# Output of a DFT surrogate for materials that may not exist (not simulated directly)

Compound & Method & Remark & Result \\
\hline
SiGe (Ge fraction 0.3125)/SiGe (Ge fraction 0.84375), coherently strained to (110)-oriented Ge & ML-HSE06 + spin-orbit coupling & this method failed a lab check & band offset VBM(Si0.6875Ge0.3125) − VBM(Si0.15625Ge0.84375) -0.30 eV \\
In0.0625Al0.0625Ga0.875Sb/ZnS0.6875Te0.3125 on Al0.8125Ga0.1875Sb(001) & ML-HSE06 + spin-orbit coupling & this method failed a lab check & band offset VBM(In0.0625Al0.0625Ga0.875Sb) − VBM(ZnS0.6875Te0.3125) 0.79 eV \\
GaAsP (P fraction 0.1875)/In0.125Al0.875P0.625Sb0.375, coherently strained to (001)-oriented Si & ML-HSE06 + spin-orbit coupling & this method failed a lab check & band offset VBM(GaAs0.8125P0.1875) − VBM(In0.125Al0.875P0.625Sb0.375) -0.17 eV \\
Si/GaAsSb (Sb fraction 0.5625), coherently strained to (001)-oriented Si0.71875Ge0.28125 & ML-HSE06 + spin-orbit coupling & this method failed a lab check & band offset VBM(Si) − VBM(GaAs0.4375Sb0.5625) -1.02 eV \\
GaAsSb (Sb fraction 0.75)/AlP, coherently strained to (001)-oriented InP & ML-HSE06 + spin-orbit coupling & this method failed a lab check & band offset VBM(GaAs0.25Sb0.75) − VBM(AlP) 1.31 eV \\
Zn0.1875Cd0.8125Se/Hg0.1875Zn0.8125S0.6875Se0.125Te0.1875 on In0.25Ga0.75As(001) & ML-HSE06 + spin-orbit coupling & this method failed a lab check & band offset VBM(Zn0.1875Cd0.8125Se) − VBM(Hg0.1875Zn0.8125S0.6875Se0.125Te0.1875) -0.08 eV \\
GaPSb (Sb fraction 0.8125)/InAs, coherently strained to (001)-oriented In0.25Al0.75As & ML-HSE06 + spin-orbit coupling & this method failed a lab check & band offset VBM(GaP0.1875Sb0.8125) − VBM(InAs) 0.51 eV \\
Al0.1875Ga0.8125As0.625P0.375/InGaP (In fraction 0.0625), coherently strained to (001)-oriented AlP & ML-HSE06 + spin-orbit coupling & this method failed a lab check & band offset VBM(Al0.1875Ga0.8125As0.625P0.375) − VBM(In0.0625Ga0.9375P) 0.33 eV \\
In0.75Al0.25As0.875Sb0.125/In0.4375Al0.5Ga0.0625As0.1875Sb0.8125 on GaAs(001) & ML-HSE06 + spin-orbit coupling & this method failed a lab check & band offset VBM(In0.75Al0.25As0.875Sb0.125) − VBM(In0.4375Al0.5Ga0.0625As0.1875Sb0.8125) -0.57 eV \\
In0.25Al0.75As/In0.625Ga0.375As0.1875P0.8125 on GaAs(001) & ML-HSE06 + spin-orbit coupling & this method failed a lab check & band offset VBM(In0.25Al0.75As) − VBM(In0.625Ga0.375As0.1875P0.8125) -0.02 eV \\
In0.4375Ga0.5625As0.3125P0.6875/Al0.125Ga0.875As0.625Sb0.375 on GaAs(001) & ML-HSE06 + spin-orbit coupling & this method failed a lab check & band offset VBM(In0.4375Ga0.5625As0.3125P0.6875) − VBM(Al0.125Ga0.875As0.625Sb0.375) -0.74 eV \\
In0.125Ga0.875As/In0.125Al0.875P on GaAs0.5Sb0.5(001) & ML-HSE06 + spin-orbit coupling & this method failed a lab check & band offset VBM(In0.125Ga0.875As) − VBM(In0.125Al0.875P) 0.71 eV \\